Estimates, from a fitted model

# ML-estimated CTE [10⁻⁶/K]; ML-estimated highest phonon frequency [wavenumbers]
O3Sn: 11.2, 930
Pr2CaGe2: 13.4, 200
Mo0.99P0.01 [Im-3m]: 5.3, 270
TiSr2Si3: 12.3, 400
Bi0.78Sb0.22: 12.9, 110
CrGd4BiO9: 10.1, 690
Bi0.08Sm0.92SbTe: 13.9, 170
selenium hydride: 26.3, 3100